Surrogate-model predictions for real and hypothetical materials (not first-principles results)

[ML-r²SCAN+U and HSE06] KFeSO4F (space group C2/c): ε_s = 7.5
[ML-r²SCAN and r²SCAN+rVV10] GaAlMgSe4 (space group P-1): ε_s = 8.9
[ML-DFT-r2SCAN] BaGe7N10 (space group Pc): ε_s = 15.4
[ML-r²SCANh] KTl2Re3O12 (space group I41/a): ε_s = 9.2
[ML-r²SCAN and r²SCAN+rVV10] CuBS2 (space group P-42m): ε_s = 8.7
[ML-r²SCAN+U, with HSE06's ε∞] MnNiCa2O6 (space group P312): ε_s = 11.1
[ML-DFT-r2SCAN] AlIrFeTi (space group F-43m): ε_s = 49.5
[ML-r²SCAN and r²SCAN+rVV10] ordered CaTe0.25Se0.75 (space group R-3m): ε_s = 11.1
[ML-DFT-HSE06] Pb4Zr3TiO12 (space group Pm): ε_s = 66
[ML-r²SCAN+U and HSE06] Ba3Na2MnSn2MoO12 (space group I-4): ε_s = 24.3
[ML-r²SCAN+U and HSE06] BaV4O10 (space group P-1): ε_s = 16.6
[ML-r²SCAN and r²SCAN+rVV10] La2TeS2 (space group Immm): ε_s = 13.7